Estimated by a model fitted to DFT

formula & theory & remark & work of separation [J m⁻²] \\
\hline
film of Ba$_2$NF(01$\bar{1}$2) on MgBr$_2$(0001) & surrogate r2SCAN+rVV10 & - & 0.28 \\
film of CaTi$_2$O$_4$(010) on V$_3$S(101) & surrogate r2SCAN+rVV10 & - & 2.55 \\
film of NbGe$_2$(0001) on CoSi$_2$(111) & surrogate r2SCAN+rVV10 & - & 2.81 \\
Cmcm YSi(111) on Pm-3m ScPd3(100) & surrogate r2SCAN+rVV10 & - & 3.27 \\
film of Ta$_3$AlC$_2$(0001) on ZnO(0001)B & surrogate r2SCAN+rVV10 & this method failed a lab check: work of separation & 4.06 \\
film of ScAl$_3$(110) on ScSb(100) & surrogate r2SCAN+rVV10 & - & 1.56 \\
film of WSi$_2$(001) on CuPN$_2$(101) & surrogate r2SCAN+rVV10 & this method failed a lab check: work of separation & 2.9 \\
film of Ni$_3$Sn$_4$(001) on Cd(10$\bar{1}$0) & surrogate r2SCAN+rVV10 & - & 1.53 \\
P63/mmc Tb(10-10) on C2/c YNbO4(010) & surrogate r2SCAN+rVV10 & this method failed a lab check: work of separation & 1.56 \\
film of Ru(0001) on InGaP$_2$(001) [zincblende (100)] & surrogate r2SCAN+rVV10 & this method failed a lab check: work of separation & 3.04 \\
film of Pd$_7$Se$_2$(100) on SrMnO$_3$(111) & surrogate r2SCAN+rVV10 & this method failed a lab check: work of separation & 1.77 \\
P42/mnm Ti2N(110) on I41/amd ScVO4(100) & surrogate r2SCAN+rVV10 & this method failed a lab check: work of separation & 3.2 \\
Pm-3n Nb3Sn(111) on Pm-3n Nb3Te(111) & surrogate r2SCAN+rVV10 & - & 4.48 \\
Sc(0001) on TiAl-ended Ti3AlN(111) (antiperovskite structure) & surrogate r2SCAN+rVV10 & this method has passed no lab check, and failed one on pairs that react & 3.38 \\
film of LiPb(11$\bar{2}$0) on Ba$_3$MgNb$_2$O$_9$(11$\bar{2}$0) & surrogate r2SCAN+rVV10 & this method failed a lab check: work of separation & 0.85 \\
film of AlF$_3$(11$\bar{2}$0) on SrS$_2$(112) & surrogate r2SCAN+rVV10 & - & 0.82 \\
film of NdSb(100) on Ho$_2$O$_3$(100) & surrogate r2SCAN+rVV10 & this method failed a lab check: work of separation & 1.09 \\
Pd(111) on B-terminated MgB$_2$(10$\bar{1}$4) & surrogate r2SCAN+rVV10 & this method has passed no lab check, and failed one on pairs that react & 3.65 \\
R-3m RbLuO2(0001) on Pbcm TlF(001) & surrogate r2SCAN+rVV10 & - & 0.26 \\
film of HfRu(100) on Pd(110) & surrogate r2SCAN+rVV10 & - & 5.74 \\
Cmcm NiB(110) on Cmcm CaTi2O4(001) & surrogate r2SCAN+rVV10 & - & 2.01 \\
film of monoclinic MoO$_2$(010) on TiSb$_2$(112) & surrogate r2SCAN+rVV10 & - & 1.58 \\
film of TiRu(100) on TiAl$_3$(101) & surrogate r2SCAN+rVV10 & - & 4.57 \\
P63/mcm Zr5Si3(10-10) on Pnma SrNbO3(010) & surrogate r2SCAN+rVV10 & - & 3 \\
R-3m Bi4Se3(0001) on F-43m InP(111)A & surrogate r2SCAN+rVV10 & this method failed a lab check: work of separation & 0.47 \\
film of Nb(100) on CsCl(110) & surrogate r2SCAN+rVV10 & this method failed a lab check: work of separation & 0.63 \\
P63/mmc TaS2(0001) on P-3m1 BaMg2Sb2(0001) & surrogate r2SCAN+rVV10 & this method failed a lab check: work of separation & 0.81 \\
film of CuInS$_2$(110) on CuGaSe$_2$(110) & surrogate r2SCAN+rVV10 & - & 1.24 \\
film of Ti$_5$Si$_4$(100) on ZrPtGe(001) & surrogate r2SCAN+rVV10 & - & 3.96 \\
film of BaTe(100) on Bi$_2$MgO$_6$(100) & surrogate r2SCAN+rVV10 & - & 1.6 \\
Fd-3m HfMo2(100) on Fm-3m ZrB12(100) & surrogate r2SCAN+rVV10 & - & 6.29 \\
film of TiGe$_2$(111) on AgCuS(010) & surrogate r2SCAN+rVV10 & this method failed a lab check: work of separation & 1.21 \\